Surrogate-model predictions

Q: What does estimated r2SCAN+rVV10 give for a film of trigonal Ni2In3(0001) on fluorite CaF2(111) (remark: this method failed a lab check: work of separation)?
A: The work per unit area to separate the interface into two free surfaces is 0.3 J/m^2.

Task: estimate the estimated r2SCAN+rVV10 result for Fm-3m SrO(100) on R-3c Cr2O3(01-12).
Answer: work per unit area to separate the interface into two free surfaces 2.4 J/m^2

Q: What does estimated r2SCAN+rVV10 give for a film of monoclinic Nb6C5(021) on bcc Nb(110)?
A: The work per unit area to separate the interface into two free surfaces is 4.2 J/m^2.

Task: estimate the estimated r2SCAN+rVV10 result for the Be(0001)–Ta3N5(110) (pseudobrookite type) interface (remark: this method failed its lab check).
Answer: reversible work per unit area to separate the interface into two free surfaces 1.6 J/m^2

Q: What does estimated r2SCAN+rVV10 give for Be(0001) on B-ended MgB2(10−14) (aluminium diboride structure) (remark: this method has passed no lab check, and failed one on pairs that react)?
A: The reversible work per unit area to separate the interface into two free surfaces is 2.2 J/m^2.

Q: What does estimated r2SCAN+rVV10 give for P63/mmc Zr(0001) on C2/m Pt3Si(10-1)?
A: The work per unit area to separate the interface into two free surfaces is 4.9 J/m^2.

Task: estimate the estimated r2SCAN+rVV10 result for a film of hexagonal Zr5Al3C(10-10) on cubic YB6(110).
Answer: work per unit area to separate the interface into two free surfaces 3.4 J/m^2

Task: estimate the estimated r2SCAN+rVV10 result for a film of cubic TiW(111) [bcc (111)] on trigonal Ni2In3(0001).
Answer: work per unit area to separate the interface into two free surfaces 4 J/m^2

Q: What does estimated r2SCAN+rVV10 give for a film of cubic Nb3Pt(111) on cubic C(111) (remark: this method failed a lab check: work of separation)?
A: The work per unit area to separate the interface into two free surfaces is 5.4 J/m^2.

Q: What does estimated r2SCAN+rVV10 give for the Pb(001)–HfGeO4(001) (scheelite type) interface (remark: this method failed a lab check: a work of adhesion's change between two substrates)?
A: The reversible work per unit area to separate the interface into two free surfaces is 0.4 J/m^2.

Task: estimate the estimated r2SCAN+rVV10 result for a film of hexagonal Mg(10-10) on orthorhombic Ag2BaSnSe4(010) (remark: this method failed a lab check: work of separation).
Answer: work per unit area to separate the interface into two free surfaces 1.2 J/m^2

Q: What does estimated r2SCAN+rVV10 give for Im-3m Ta(100) on I4/m Nb4N5(100)?
A: The work per unit area to separate the interface into two free surfaces is 3.6 J/m^2.